Calculated results with some random noise added

{"formula": "quartz-type GeO2", "case": "Al on interstitial sites with charge +3", "xc": "approximate r2SCAN", "kinetic barrier to long-range diffusion (along [0 0 1]) [eV]": 0.51}
{"formula": "GaAs", "sg": "F-43m", "case": "Ge interstitial [0], zinc-blende", "xc": "approximate HSE06", "migration barrier (in all three dimensions) [eV]": 1.06}